# Machine-learning estimates for materials that may not exist (not calculations)

Ba3Tl2O6 (Immm); ML-HSE06 hybrid DFT; predicted lowest direct energy gap with spin–orbit effects: 1.48 eV
monoclinic AlZn₄AgTe₄Se₂ (P2₁); ML-GW (G₀W₀@r2SCAN); predicted lowest direct energy gap with spin–orbit effects: 2.17 eV
tetragonal C₈H₂₆O₄Ge₂ (I4₁cd); ML-HSE06 hybrid DFT; predicted lowest direct energy gap with spin–orbit effects: 6.04 eV
Rb4KAgSb2 (R-3m); ML-HSE06 hybrid DFT; predicted lowest direct energy gap with spin–orbit effects: 1.49 eV
Ba2LaZn2NbO8 (P4/mmm); ML-r2SCAN meta-GGA; predicted lowest direct energy gap with spin–orbit effects: 1.32 eV
tetragonal Ba₃Ra₇Na₁₈As₄P₁₄ (I4/mmm); ML-HSE06 hybrid DFT; predicted lowest direct energy gap with spin–orbit effects: 0.81 eV
ZnIn2S2Se2 (C2); ML-r2SCAN+rVV10; predicted lowest direct energy gap with spin–orbit effects: 1.51 eV
monoclinic C₈H₁₆CdN₆S₂ (C2/c); ML-HSE06 hybrid DFT; predicted lowest direct energy gap with spin–orbit effects: 5.26 eV